Surrogate-model predictions

[ML-estimated r²SCAN+rVV10] TaB(001) (Cmcm)/Zn2V2O7(021) (C2/m) junction (remark: this method failed a lab check: work of separation): work of separation = 2.86 J/m²
[ML-estimated r²SCAN+rVV10] LaCu2(0001) (P6/mmm)/TiIr3(110) (Pm-3m) junction: work of separation = 4.28 J/m²
[ML-estimated r²SCAN+rVV10] Zr3Te(101) (I-4)/Hf(0001) (P63/mmc) junction: work of separation = 3.07 J/m²
[ML-estimated r²SCAN+rVV10] Ti2O(01-11) (P-3m1)/Mg2GeO4(110) (Fd-3m) junction (remark: this method failed a lab check: work of separation): work of separation = 2.58 J/m²